Machine-learning estimates for real and hypothetical materials (not calculations)

rhombohedral V₃ScRb₂F₁₂ (R3̄m, rhombohedral) by ML-HSE06 hybrid DFT => estimated band gap 0.00 eV
ML α-In₂Se₃ (octahedral In down) supported on Ni(111) by ML-r²SCAN+rVV10 with HSE06 band edges (remark: this method failed a lab check) => electron barrier -0.32 eV
monoclinic Ba₂Ge (C2, monoclinic), Va(Ba) by ML-HSE06 hybrid DFT (remark: further charges may be stable) => transition level above valence band (0/-1) 0.01 eV
tetragonal Zn₄Te₂SeS (I4̄2m, tetragonal), T/K = 300 by ML-r²SCAN+rVV10 => isotopically pure lattice thermal conductivity 11.1 W/(m K)
monoclinic BaSe₂C₂N₂ (C2/c, monoclinic), (111) slab, from the bulk band edges by ML-r2SCAN meta-GGA => ionization potential 6.42 eV
amorphous Al74Ta18Si8 oxide by ML-r2SCAN meta-GGA (remark: a learned potential made the glass) => estimated gap with tail states 3.95 eV
a-SiO₂/a-HfO₂ (oxide layer: 75% Ra + 25% Ag) by ML-r2SCAN meta-GGA (remark: a learned potential made the glass; this method failed a lab check; the HfO2 is largely crystalline) => threshold shift -1.275 V
hexagonal Hg₁₅Ni₅Te₁₂Se₄O₄ (P6̄m2, hexagonal), (112̄1) slab by ML-r²SCAN+rVV10 => surface energy 0.37 J/m²
ZnCd7Se14S2 (Pnnm) by ML-GW (G0W0 from r²SCAN) => estimated band gap 1.77 eV
tetragonal SbInZnSnSe₄ (I4̄, tetragonal), In(Zn) by ML-r²SCAN+rVV10 with HSE06 band edges (remark: further charges may be stable) => transition level above valence band (0/-1) 0.68 eV
monoclinic ZnRhZr₄ (C2/m, monoclinic) by ML-r2SCAN meta-GGA => bulk modulus 118 GPa
amorphous O94La6 oxide by ML-r²SCAN+rVV10 (remark: a learned potential made the glass) => density 4.18 g/cm³